formula & symmetry & case & theory & remark & result \\
\hline
amorphous In81W11Ca8 oxide & - & - & ML-r2SCAN+rVV10 & a learned potential made the glass & density 6.70 g/cm³ \\
tetragonal ZnGa2Se4 (100) on rhombohedral RbLaSe2 (10-14) & - & - & ML-r2SCAN+rVV10 & this method failed a lab check & work of separation 0.23 J/m² \\
CuGa3P2Se2 & P-4m2, tetragonal & (100) facet & ML-r2SCAN+rVV10 & - & ionization energy 5.16 eV \\
CaAl2 & P63/mmc & neutral Ca vacancy, Ca-rich & ML-DFT (r2SCAN) & - & formation energy 1.98 eV \\
SrBe2As2 & P-3m1, trigonal & - & ML-hybrid DFT (HSE06) & - & estimated band gap 1.07 eV \\
Co6AlGe & Fm-3m, cubic & - & ML-DFT (r2SCAN) & - & shear modulus 68 GPa \\
orthorhombic RuB2 (110) on tetragonal Hg2GeSe4 (001) & - & - & ML-r2SCAN+rVV10 & this method failed a lab check & work of separation 1.08 J/m² \\
interface of ZnTe0.375S0.625 with CdSe0.75S0.25 on GaAs(110) & - & - & ML-HSE06 + SOC & this method failed a lab check & hole barrier from the first layer into the second 0.22 eV \\
AcPtAs & P213, cubic & - & ML-DFT (r2SCAN) & - & shear modulus 24.9 GPa \\
interface between Pb (111) and MoO2 (−101) (tugarinovite type) & - & - & ML-r2SCAN+rVV10 & this method failed a lab check & work of separation 0.51 J/m² \\
interface between Al3Sc (111) and RuSi (110) (caesium chloride type) & - & - & ML-r2SCAN+rVV10 & this method failed a lab check & work of separation 2.92 J/m² \\
RbSrMg3F9 & I4/mmm & - & ML-DFT (r2SCAN) & - & bulk modulus 78 GPa \\
Ir3Nb on an a-Al2O3 substrate & - & - & ML-DFT (r2SCAN) & a learned potential made the glass; this method failed a lab check & effective work function 4.64 eV \\
Ir3AlBi3 & P41, tetragonal & - & ML-DFT (PBEsol) & - & bulk modulus 106 GPa \\
monolayer Sb2Te3 supported on Cd (10-10) & - & - & ML-r2SCAN+rVV10 with HSE06 band edges & this method failed a lab check & electron barrier -0.24 eV \\
NaAgCl4 & P21/c, monoclinic & - & ML-r2SCAN+rVV10 & - & electron effective mass 1.61 electron masses \\